Approximate values from a learned model for known or invented materials (not first-principles results):

Within ML-r2SCAN meta-GGA, AsSn3 (I4/mmm) is found to have an energy of formation of 0.09 eV per atom. triclinic Ca2PdNiZn (P1) was studied in ML-r2SCAN meta-GGA, where its energy of formation equals -0.41 eV per atom. Within ML-r2SCAN meta-GGA, tetragonal SrPtGa3 (I4mm) is found to have an energy of formation of -0.74 eV per atom. Within ML-r2SCAN meta-GGA, orthorhombic Y3Ni4Fe2Ti6 (Pmmm) is found to have an energy of formation of -0.23 eV per atom. Within ML-r2SCAN meta-GGA, orthorhombic Pt3Zn2Al (Cmc21) is found to have an energy of formation of -0.76 eV per atom. tetragonal PtGa5 (I4/mcm) was studied in ML-r2SCAN meta-GGA, where its energy of formation equals -0.29 eV per atom. BaInC (P21/c) was studied in ML-r2SCAN meta-GGA, where its energy of formation equals -0.34 eV per atom. Within ML-r2SCAN meta-GGA, rhombohedral LaGe3 (R-3m) is found to have an energy of formation of -0.45 eV per atom. monoclinic Tl2S2O3·H2O (C2/m) was studied in ML-r2SCAN meta-GGA, where its energy of formation equals -0.98 eV per atom. triclinic Cd2Sc9N9 (P-1) was studied in ML-r2SCAN meta-GGA, where its energy of formation equals -1.83 eV per atom. Within ML-r2SCAN meta-GGA, tetragonal W2ReBe4B4 (I4/mmm) is found to have an energy of formation of -0.22 eV per atom. monoclinic Y4FeAu (C2/c) was studied in ML-r2SCAN meta-GGA, where its energy of formation equals -0.24 eV per atom. orthorhombic Ag3I2H (Cmcm) was studied in ML-r2SCAN+rVV10, where its energy of formation equals -0.07 eV per atom. Within ML-r2SCAN meta-GGA, Ca2Y9Mg2Sc2In6 (Pm) is found to have an energy of formation of -0.42 eV per atom. orthorhombic K2VAs2 (Ibam) was studied in ML-r2SCAN+rVV10, where its energy of formation equals -0.61 eV per atom. Within ML-r2SCAN meta-GGA, Ti2ZnCd9Bi4 (P1) is found to have an energy of formation of -0.02 eV per atom. monoclinic Pt5Hf2 (C2/c) was studied in ML-r2SCAN meta-GGA, where its energy of formation equals -1.09 eV per atom. orthorhombic Na2Li2EuGe2S6 (Pbam) was studied in ML-r2SCAN+rVV10, where its energy of formation equals -1.26 eV per atom. rhombohedral TiSn3Ge4O12 (R-3) was studied in ML-r2SCAN meta-GGA, where its energy of formation equals -1.82 eV per atom. rhombohedral Al2Ir2Zn15 (R-3m) was studied in ML-r2SCAN meta-GGA, where its energy of formation equals -0.16 eV per atom. BaMg(TeO3)2 (Pnma) was studied in ML-DFT (PBEsol), where its energy of formation equals -1.87 eV per atom. monoclinic HgCrF5 (P21/c) was studied in ML-r2SCAN+U, where its energy of formation equals -2.44 eV per atom. tetragonal Sr3In2Sn3 (P-4m2) was studied in ML-r2SCAN meta-GGA, where its energy of formation equals -0.61 eV per atom. Within ML-r2SCAN+rVV10, KPrSnSeS2 (R3m) is found to have an energy of formation of -1.52 eV per atom.